Estimates for ideal, clean interfaces

hexagonal Tl(0001) with a cubic SrMg(111) overlayer by ML-r²SCAN+rVV10 -> work of separation 1.2 J/m²
rhombohedral TlErS2(0001) with a cubic Au(111) overlayer by ML-r²SCAN+rVV10 (remark: this method failed a lab check: work of separation) -> work of separation 0.6 J/m²
Fm-3m Cu(111) on P6422 TaSi2(0001) by ML-r²SCAN+rVV10 -> work of separation 3.5 J/m²
hexagonal NbAu2(10-10) with a monoclinic TaSe3(001) overlayer by ML-r²SCAN+rVV10 -> work of separation 2.3 J/m²